Crystal; Symmetry; Case; Method; Remark; Result
Zn2Be8STe9; Cm; -; ML-HSE06 with spin-orbit coupling; -; predicted band gap 2.32 eV
BaAgScSe3; P2_1/m; K dopant on a Ba site; ML-DD-RSH-CAM; further charges may be stable; charge-state transition level (0/+) referenced to the VBM 0.01 eV
amorphous As35Te47Se18; -; -; ML-r²SCAN+D3; a learned potential made the glass; ΔEf 0.08 eV per atom
BaSr3Hf3; R-3m; -; ML-r2SCAN; -; formation energy 0.18 eV per atom